Machine-learning estimates, not calculations

Formula; Space group; System; Functional; Remark; Result
SiC; P63mc; Co migration by the vacancy mechanism, 4H, on Si's site, paired with a vacancy of Si, charge +1; estimated DFT-HSE06; -; migration barrier 5.57 eV
θ-aluminium oxide; -; substitutional arsenic on the aluminum site paired with substitutional selenium on the oxygen site; ML-estimated DFT-HSE06; -; association energy (As(Al)⁰ + Se(O)⁰ -> (As(Al)–Se(O))⁰, energy cost of separating the pair) 0.74 eV
Y2O3; Ia-3; B migration by the interstitial mechanism, bixbyite, charge +3; surrogate DFT-r2SCAN; -; migration barrier 2.02 eV
α-germanium; -; substitutional tin atom paired with nitrogen at an interstitial site; surrogate DFT-HSE06; shallow levels aren't counted; (-/0) acceptor level above the valence band 0.67 eV
monoclinic hafnium dioxide; P21/c, monoclinic; substitutional titanium on the hafnium site paired with copper at an interstitial site; surrogate DFT-HSE06; shallow levels aren't counted; (0/+) donor level above the valence band 3.34 eV
baddeleyite (zirconium oxide); -; substitutional carbon on the oxygen site paired with substitutional tellurium on the oxygen site; ML-predicted DFT-HSE06; -; association energy (C(O)⁶⁺ + Te(O)²⁺ -> (C(O)–Te(O))⁸⁺, energy cost of separating the pair) -0.56 eV
hexagonal gallium mononitride; -; substitutional tantalum on the gallium site paired with copper at an interstitial site; estimated DFT-HSE06; -; association energy (Fermi level at the valence band maximum, energy cost of separating the pair) -1.28 eV
alpha-quartz GeO2; P3121; Fe on Ge's site next to Ti on Ge's site; ML-DFT-HSE06; -; association energy (Fe(Ge)⁰ + Ti(Ge)⁰ -> (Fe(Ge)–Ti(Ge))⁰, energy cost of separating the pair) 0.22 eV